At the ML-r2SCAN meta-GGA level, AgSbTeO6 (Imma) shows a CBM effective mass of 0.33 m₀.